Estimates for ideal, clean interfaces

formula & method & remark & work of separation W_sep [J m-2] \\
\hline
Li2O(110) (antifluorite structure) covered by La(001) & ML-r2SCAN+rVV10 & this method failed a lab check: a work of adhesion's change between two substrates & 0.9 \\